Estimated by a model fitted to DFT

Task: estimate the estimated HSE06 result for a Se dopant on a S site neighboring a S self-interstitial in molybdenite (MoS2) (P63/mmc) (remark: shallow levels aren't counted).
Answer: (0/2+) charge transition level above the VBM 0.22 eV

Task: estimate the ML-HSE06 result for a P dopant on a Ga site neighboring a Cl interstitial defect in zinc-blende GaAs (remark: shallow levels aren't counted).
Answer: (1-/1+) charge transition level above the VBM 1 eV

Task: estimate the surrogate HSE06 result for a Hf dopant on a B site neighboring a Si dopant on a B site in hexagonal BN (remark: shallow levels aren't counted).
Answer: (0/1+) charge transition level above the VBM 2.89 eV

Task: estimate the surrogate HSE06 result for Cd on Si's site next to Cu on Si's site in alpha-quartz SiO2 (P3221) (remark: shallow levels aren't counted).
Answer: (4-/3-) charge transition level above the VBM 4.45 eV